Machine-learning estimates, not calculations

ML-predicted HSE06 run on monoclinic HfO2 in P21/c, P on Hf's site next to W on Hf's site (remark: shallow levels aren't counted) finished: transition level above valence band (-1/-2) = 4.93 eV
surrogate HSE06 run on monoclinic zirconia, Ti_Zr-Fe_i pair (remark: shallow levels aren't counted) finished: transition level above valence band (-1/-2) = 5.03 eV
ML-predicted HSE06 run on hafnium silicate in I41/amd, #141, Ag_Si-Na_Hf pair (remark: shallow levels aren't counted) finished: transition level above valence band (-4/-5) = 3.18 eV
ML-HSE06 run on IGZO in P2/m, #10, Re_Ga-Si_Ga pair, an ordered alloy (remark: shallow levels aren't counted) finished: transition level above valence band (+3/+2) = 2 eV
ML-HSE06 run on diamond cubic Si in Fd-3m, Ag on Si's site next to Sb on Si's site (remark: shallow levels aren't counted) finished: transition level above valence band (+1/0) = 0.35 eV
estimated HSE06 run on β-Si3N4 in P63/m, Ca on Si's site next to interstitial Be (remark: shallow levels aren't counted) finished: transition level above valence band (+1/0) = 0.72 eV
ML-HSE06 run on gallium arsenide, Cl_As-Cl_As pair (remark: shallow levels aren't counted) finished: transition level above valence band (+2/0) = 1.03 eV
ML-predicted HSE06 run on monoclinic gallium oxide, Al_Ga-P_O pair (remark: shallow levels aren't counted) finished: transition level above valence band (+1/-1) = 2.65 eV